Source of all values: a machine-learned model estimating the named method's output, not calculations or measurements. Some random noise has been added.

For reference, the ML-estimated r2SCAN dopant segregation energy for an interstitial Cl atom at the junction of ScPt3 and Si(001) (remark: an idealized interface) is -2.9 eV.
We report the ML-estimated r2SCAN best-site segregation energy (interface minus semiconductor interior) for a substitutional In atom located at the Si(110)/Ru (hcp) boundary (remark: an idealized interface) as -1.4 eV.
We consider substitutional Be on the Si site at the boundary between Si(110) and a film of HfZn2 (relaxed from COD 7221109) (remark: an idealized interface), for which the ML-estimated r2SCAN interface segregation energy (referenced to the dopant inside the semiconductor, negative if the best interface site attracts it) is -2.38 eV.
For interstitial Pt placed at the Hf5Si3 (Mn5Si3 type)-on-Si(111) interface (remark: an idealized interface), we find the ML-estimated r2SCAN bulk-to-interface transfer energy (dopant energy at the best interface site minus that in the semiconductor) to be -1.78 eV.
The ML-estimated r2SCAN interfacial dopant segregation energy for Be on the Si sublattice sitting between the Cr3Si (A15) film and the Si(001) surface (remark: an idealized interface) is -2.6 eV.
Q: What is the ML-estimated r2SCAN interfacial segregation energy (energy at the preferred interface site, taking the semiconductor interior as zero) for the Be-on-Ge substitution at the buried interface of Hf-covered Ge(110) (remark: an idealized interface)? A: -1.2 eV.
